Au(111)/1L-SnSe contact
functional: ML-r2SCAN+rVV10 with HSE06 band edges
remark: this method failed a lab check
electron barrier height: 1.0 eV

monolayer BiOBr on ZrN(100)
functional: ML-r2SCAN+rVV10 with HSE06 band edges
remark: this method failed a lab check
electron barrier height: -0.9 eV